Approximate values from a learned model for possibly hypothetical materials.

- TlAcSe2 (Fd-3m): ML-r²SCAN+rVV10 modulus of elasticity in tension 50 GPa
- Zr5Al3PdPtAu (R3m): ML-r²SCAN modulus of elasticity in tension 147 GPa
- GdLuS3 (Cmcm): ML-r²SCAN modulus of elasticity in tension 102 GPa
- Li3Mn5Ni5Sn5 (I-4m2): ML-r²SCAN modulus of elasticity in tension 131 GPa